Estimates, from a fitted model

As for In₂SnO₄, its ML-estimated modulus of elasticity is 89 gigapascals.